Surrogate-model predictions for materials that may not exist (not first-principles results)

With ML-r²SCAN+rVV10, we obtain for H₃₀C₂₆Br₃N₅O₁₅ (P3m1) (temp. 300 K) a kL (no isotope scattering) of 1.71 W/m-K.

Calculations on C₃Ir₂Th₃ (001) (P2/m) with ML-DFT-PBEsol yield a specific surface energy of 1.32 J m⁻².

With ML-DFT-r2SCAN, we obtain for the neutral N vacancy (VN) in N₂NiTh (I4/mcm) (N-rich conditions) a defect formation energy of 1.12 eV.

With ML-DD-RSH-CAM with spin-orbit coupling, we obtain for AsCaO₅Sb (P2₁2₁2₁) an estimated E_gap of 5.91 eV.

With ML-r²SCAN+rVV10, we obtain for P-3m1 ZrS2(0001) on F-43m BAs(110) (remark: this method failed a lab check) an ideal work of separation (W_sep) of 0.25 J m⁻².

With ML-DFT-r2SCAN, we obtain for Ca9Cr4Te4P2Rh2 (P-6m2) an E_f of -1.02 eV/atom.

With ML-r²SCAN+rVV10, we obtain for Ga₄Se₃ (Pnnm) an isotropic average of the lattice thermal conductivity tensor at 300 K without isotopic disorder (phonon Boltzmann equation, r2SCAN meta-GGA) of 1.31 W/m-K.

With ML-DFT-r2SCAN, we obtain for AlB₆FeO₁₈Sr₆ (P6₃/m) an isotropic average of the lattice thermal conductivity tensor at 300 K without isotopic disorder (phonon Boltzmann equation, r2SCAN meta-GGA) of 2.60 W/m-K.

Calculations on a Zn interstitial defect (Znᵢ) in Cd₃MgO₄ (P-43m) with an ML model of the study of a defect (r²SCAN, against HSE06's band edges) (remark: further charges may be stable) yield a defect formation energy at mid-gap under the most favorable growth conditions of -0.80 eV.

Calculations on Br₅Hg₄Sb (Immm) with ML-r²SCAN+rVV10 yield an estimated E_gap of 0.65 eV.

Calculations on BaAl2P2 (P21/c) with ML-r²SCAN+rVV10 yield an electron effective mass m* of 0.69 m0.

Calculations on melt-quenched amorphous Se-Te-As (26 at.% Te and 19 at.% As, balance Se) with ML-r²SCAN with HSE06's shift (remark: a learned potential made the glass; this method failed a lab check) yield an estimated Tauc optical gap of 1.02 eV.

With ML-DFT-r2SCAN, we obtain for Y11Al20WO48 (F222) (at 300 K) a kL (no isotope scattering) of 7.8 W/m-K.

Calculations on P₂S₃₂Se₃₁Si₃₁ (010) (P1) with ML-r²SCAN+rVV10 yield an ionization potential (IP) of 5.61 eV.

Calculations on Ca(OH)₂·H₂O (Pmc2₁) with ML-DFT-HSE06 yield a clamped-ion dielectric permittivity ε(∞) of 2.45.

Calculations on a PbS(110) (Fm-3m)/NbGa₃(001) (I4/mmm) stack with ML-r²SCAN+rVV10 (remark: this method failed a lab check) yield an ideal work of separation (W_sep) of 1.39 J m⁻².